Estimated by a model fitted to DFT

Nb (100)/Si (111) / estimated r2SCAN+rVV10 (remark: this method failed a lab check: work of separation) / ideal work of separation: 4.26 J m⁻²
YPt3 (111)/ScAl3N4 (010) [wurtzite (11-20)] / estimated r2SCAN+rVV10 (remark: this method failed a lab check: work of separation) / ideal work of separation: 2.14 J m⁻²
NiCl2 (0001)/LaOS (201) / estimated r2SCAN+rVV10 / ideal work of separation: 0.32 J m⁻²
ZrIr3 (111)/MgCl2 (0001) / estimated r2SCAN+rVV10 (remark: this method failed a lab check: work of separation) / ideal work of separation: 0.39 J m⁻²
NaMgF3 (010)/La2Sn2O7 (100) / estimated r2SCAN+rVV10 / ideal work of separation: 0.89 J m⁻²
TaNi3 (010)/SrF2 (111) / estimated r2SCAN+rVV10 (remark: this method failed a lab check: work of separation) / ideal work of separation: 0.93 J m⁻²
ZrIr3 (100)/NdScO3 (101) / estimated r2SCAN+rVV10 (remark: this method failed a lab check: work of separation) / ideal work of separation: 2.54 J m⁻²
Ag3Sn (100)/NbP (101) / estimated r2SCAN+rVV10 / ideal work of separation: 1.98 J m⁻²
P4/mmm MnAl(001) on I-42d CuGaS2(110) / estimated r2SCAN+rVV10 (remark: this method failed a lab check: work of separation) / ideal work of separation: 1.85 J m⁻²
I4/mcm Zr2Ni(101) on P6/mmm YCu5(10-10) / estimated r2SCAN+rVV10 / ideal work of separation: 3.35 J m⁻²
Pt(001) on AlN(11−20) (wurtzite structure) / estimated r2SCAN+rVV10 (remark: this method failed its lab check) / ideal work of separation: 2.77 J m⁻²
LaCuO3 (01-12)/Rb3AuO (100) / estimated r2SCAN+rVV10 (remark: this method failed a lab check: work of separation) / ideal work of separation: 1.7 J m⁻²
Nb (111)/Bi4Se3 (0001) / estimated r2SCAN+rVV10 / ideal work of separation: 2.88 J m⁻²
Hf2Ge (112)/Nb4AlC3 (0001) / estimated r2SCAN+rVV10 / ideal work of separation: 4.14 J m⁻²
Ir (100)/cubic SrZrO3 (110) / estimated r2SCAN+rVV10 (remark: this method failed a lab check: work of separation) / ideal work of separation: 1.89 J m⁻²
Pn-3m SiC2N4(100) on F-43m BeS(100) / estimated r2SCAN+rVV10 / ideal work of separation: 1.9 J m⁻²
Li (110)/NaBr (100) / estimated r2SCAN+rVV10 (remark: this method failed a lab check: work of separation) / ideal work of separation: 0.32 J m⁻²
SrPd5 (10-10)/PdS2 (001) / estimated r2SCAN+rVV10 (remark: this method failed a lab check: work of separation) / ideal work of separation: 1.53 J m⁻²
Ca (111) coating on Nb2C (0001) / estimated r2SCAN+rVV10 (remark: this method has passed no lab check, and failed one on pairs that react) / ideal work of separation: 2.25 J m⁻²
YGe3 (010)/TiSb2 (101) / estimated r2SCAN+rVV10 / ideal work of separation: 1.91 J m⁻²
In (101)/SrGa2Te4 (010) / estimated r2SCAN+rVV10 (remark: this method failed a lab check: work of separation) / ideal work of separation: 0.44 J m⁻²
I41/amd YSi2(001) on F-43m GaP(100) / estimated r2SCAN+rVV10 (remark: this method failed a lab check: work of separation) / ideal work of separation: 2.36 J m⁻²
Sr (10-11)/Pd (111) / estimated r2SCAN+rVV10 / ideal work of separation: 2.91 J m⁻²
Th (110)/ZrPtGe (001) / estimated r2SCAN+rVV10 / ideal work of separation: 3.98 J m⁻²